ML-r²SCAN with HSE06 band edges gives a Sn substitutional on Sb (SnSb) in cubic NbRuSb (No. 216) (remark: further charges may be stable) a transition level above valence band (0/-1) of 0.00 eV.